Machine-learning estimates, not calculations

Within ML-DFT-r2SCAN, diffusion of interstitial sulfur in diamond-cubic C [Fd-3m] (doubly positive) is found to have a migration barrier of 2.25 eV. A defect pair of titanium incorporated on the gallium sublattice and titanium incorporated on the gallium sublattice (Ti_Ga–Ti_Ga) in β-Ga2O3 was studied in surrogate DFT-HSE06 (remark: shallow levels aren't counted), where its (+/0) thermodynamic transition level above the valence band edge equals 3.63 eV. Within ML-estimated DFT-HSE06, B on Si's site next to interstitial Cr in 4H-SiC [P63mc] is found to have a binding energy of the complex (energy cost of separating the pair) for Fermi level at the conduction band minimum of 0.8 eV. Within ML-estimated DFT-HSE06, N on O's site next to interstitial C in wurtzite ZnO [P63mc] is found to have a binding energy of the complex (energy cost of separating the pair) for N_O[0] + C_i[2+] ⇌ (N_O-C_i)[2+] of 1.71 eV.